Estimates, from a fitted model

Columns: ML-estimated volume per atom [Å^3]; ML-estimated Young's modulus [GPa]; ML-estimated thermal expansion coefficient [10⁻⁶/K]
ZrNa2I6O18: 15.3, 46.5, 27.2
hexagonal Pr5Se3Cl (P6_3/mcm): 27, 73, 14.4
TeNbBr3F6: 22, 18.6, 26.8
Sn2OSi5: 20, 98, 8.6
MnSeS4: 23, 41.5, 18.5
EuRbF4: 16.9, 57, 17.8
Rb3Ag8Se6: 25, 32.9, 29.2
K2AsHO4: 15.2, 37.0, 28.4
Ti8Si3Sb5: 18.0, 181, 11.2
Ba1.6Pb0.4FeMoO6: 13.8, 125, 11.3
IrGa4Ca: 18.0, 128, 14.4
SnH2C2O6: 11.3, 41.1, 21.3
Gd2BCl3O3: 16.4, 85, 13.1
Ba2MgO6H6: 11.0, 59, 17.9
Y21Ba8Bi7C12: 26, 85, 10.1
Ba12H3CrO12Nb4: 21, 79, 13.9
LaSeBr7 (P1): 34, 17.2, 29.8
WPb4Mg: 25, 62, 18.0
Hf2NaPdF11: 14.8, 55, 13.5
monoclinic FeCaH5 (P2_1/c): 8.8, 85, 17.0
Co2ScGe: 13.3, 200, 11.7
CsRb2AuO2: 27, 25.8, 27.7
Ga1.25Sc0.75PbSe4: 26, 48.7, 12.0
Au6InYbRb: 21, 58, 20.9
BaEuSnS4: 28, 46.4, 13.0
InCl2: 29, 17.7, 27.2
AgGa0.53In0.47Te2: 31, 43.5, 7.7
HfP3: 16.8, 169, 9.0
Sr4CsSeO3F9: 16.4, 53, 21.9
Bi2InK3: 39, 21.4, 27.9
Pd2Na: 17.4, 103, 16.5
EuLiO2: 12.5, 133, 12.9